Estimated by a model fitted to DFT

compound & theory & remark & work of separation W_sep [J/m2] \\
\hline
P63/mmc Tb(10-10) on R-3m Ti5Al2C3(0001) & ML-predicted r²SCAN+rVV10 & - & 2.8 \\
film of tungsten mononitride (10-10) on Co2MnSi (110) & ML-predicted r²SCAN+rVV10 & - & 2.29 \\
film of titanium nitride (100) on gadolinium oxide (110) & ML-predicted r²SCAN+rVV10 & this method failed a lab check: work of separation & 1.53 \\
Fm-3m La(110) on Fm-3m TiC(100) & ML-predicted r²SCAN+rVV10 & - & 2.2 \\
platinum (111)/tantalum carbide (110) interface & ML-predicted r²SCAN+rVV10 & this method has passed no lab check, and failed one on pairs that react & 5.29 \\
film of chromium tetraboride (101) on cesium lead chloride (100) & ML-predicted r²SCAN+rVV10 & this method failed a lab check: work of separation & 0.65 \\
film of cobalt monoboride (001) on cesium sulfide (100) & ML-predicted r²SCAN+rVV10 & this method failed a lab check: work of separation & 0.69 \\
film of Pd3S (110) on ZrW2 (110) & ML-predicted r²SCAN+rVV10 & - & 4.88 \\
film of Sr2Ru3O10 (100) on Ag3PSe4 (110) & ML-predicted r²SCAN+rVV10 & this method failed a lab check: work of separation & 0.44 \\
film of ZnPdF6 (0001) on BaAgSb (0001) & ML-predicted r²SCAN+rVV10 & - & 2.36 \\
film of rhodium (111) on pentavanadium trisilicide (101) & ML-predicted r²SCAN+rVV10 & - & 5.53 \\
film of scandium digermanide (010) on vanadium phosphide (10-10) & ML-predicted r²SCAN+rVV10 & - & 2.1 \\